# Values estimated by a neural network for possibly hypothetical materials (not first-principles results)

When ScSi2SbC [P4/mmm] is calculated with ML-r²SCAN, the hyperbolic window width is 0.00 eV.
When Ba2NiSn [P4/mmm] is calculated with ML-r²SCAN, the hyperbolic window width is 0.07 eV.
When Y2Ni4AgAl3 [P-4m2] is calculated with ML-r²SCAN, the hyperbolic window width is 0.00 eV.
When Ir3Ga2Ge2 [C2/m] is calculated with ML-r²SCAN, the hyperbolic window width is 0.00 eV.
When CaIrGaIn [C2/m] is calculated with ML-r²SCAN, the hyperbolic window width is 0.00 eV.
We ran ML-r²SCAN on YNbGa [Fmmm] and found that its hyperbolic window width is 0.00 eV.
When GaRhIn3 [Cmcm] is calculated with ML-r²SCAN, the hyperbolic window width is 0.00 eV.
When W6RhPt [P4/mmm] is calculated with ML-r²SCAN, the hyperbolic window width is 0.00 eV.